Estimates, from a fitted model

# ML-estimated melting temperature T_m [kelvin]; ML-estimated formation enthalpy [eV/atom]; ML-estimated total thermal conductivity [W/(m K)]
B₂Se₃ | 760, -0.23, 8.7
AgTe₃BrCl₁₂ | 470, -0.63, 0.390
Li₄Ba₃Si₂N₆ | 1500, -1.06, 2.56
P₀.₀₈Bi₀.₉₂ | 540, 0.02, 7.4
K₃Cs₆Ge₂F₁₇ | 1000, -3.04, 0.76
Mn₁₄B₄H₁₄O₄ (No. 2) | 1200, -0.57, 7.2
CdSrCl₄ | 900, -2.07, 0.93
PdIF | 780, -0.86, 3.02
Cs6Nd2IBr13 | 920, -2.01, 0.322
K5ZrTe6 | 1000, -1.08, 0.74
CdTe4ZrAg2 | 1100, -0.49, 0.60
AlCsSeO | 1200, -2.14, 1.10
Si2Cd | 920, 0.10, 17.7
Pt₂Ti | 2100, -0.84, 22.8
ReTl₆NaO₇ | 780, -1.12, 0.81
AlHoO₂ | 1900, -3.10, 11.1
MnSc₂O₅ | 2200, -3.20, 5.6
Mo₃I₇O | 830, -0.61, 1.04
C6Br3O20 | 400, -0.36, 2.20
Y₂Si₅Rh₃ | 1900, -0.98, 8.0
Rb3SmCl6 | 1100, -2.41, 0.82
Cu₂Fe | 1300, 0.08, 83
K₀.₆₃Cs₀.₃₇Cl | 940, -2.28, 1.68
TiAu4O8 | 1200, -0.76, 5.4
Sc2Al2Ni5Pt3 | 1600, -0.76, 15.0
NaBaB₇O₁₂ | 1100, -2.77, 2.67
PtGaGe (No. 62) | 1000, -0.49, 13.9
In₂Y (No. 191) | 1500, -0.57, 16.4
Ni₄As₂O | 1300, -0.48, 10.7
Mg₂GeTe₄ | 1100, -0.62, 1.25
Ba₅As₃ | 1600, -1.19, 0.80
Na₀.₁Ni₀.₉O | 1900, -1.31, 11.1